Surrogate-model predictions

Compound  Theory  Remark  Result
TaSi2(10-10)/CoGa(110) interface  surrogate r2SCAN+rVV10  -  work per unit area to separate the interface into two free surfaces 3.17 J m⁻²
P63/mmc Pt2Si3(0001) on Cmcm CaSO4(001)  surrogate r2SCAN+rVV10  this method failed a lab check: work of separation  work per unit area to separate the interface into two free surfaces 0.53 J m⁻²
Hf3Al3C5(0001)/LuPO4(100) interface  surrogate r2SCAN+rVV10  this method failed a lab check: work of separation  work per unit area to separate the interface into two free surfaces 1.66 J m⁻²
Pt(001) on V-ended SrVO3(001) (cubic perovskite structure)  surrogate r2SCAN+rVV10  this method has passed no lab check, and failed one on pairs that react  reversible work per unit area to separate the interface into two free surfaces 1.67 J m⁻²
I4/mmm ZrH2(101) on Pbcn V2C(110)  surrogate r2SCAN+rVV10  -  work per unit area to separate the interface into two free surfaces 3 J m⁻²
YZn(111)/Ni3P(101) interface  surrogate r2SCAN+rVV10  -  work per unit area to separate the interface into two free surfaces 3.57 J m⁻²
LaMg3(111)/PrCd(100) interface  surrogate r2SCAN+rVV10  -  work per unit area to separate the interface into two free surfaces 1.72 J m⁻²
Ag(111)/Pt2Ge(10-11) interface  surrogate r2SCAN+rVV10  -  work per unit area to separate the interface into two free surfaces 2.37 J m⁻²